Estimates for ideal, clean interfaces

At the ML-predicted r2SCAN+rVV10 level, the RuAl2(111)/Li2PdO2(001) interface shows a work of separation W_sep of 1.99 J/m2.